Estimated by a model fitted to DFT

| Crystal | Method | Remark | Result |
|---|---|---|---|
| Cd(0001)/LiF(110) (rock salt structure) | ML-r2SCAN+rVV10 | this method failed a lab check: a work of adhesion's change between two substrates | interface separation energy 0.41 J m⁻² |
| V₆Si₅(011) [Ibam]/Nb(110) [Im3̄m] junction | ML-r2SCAN+rVV10 | - | work of separation per unit area 4.05 J m⁻² |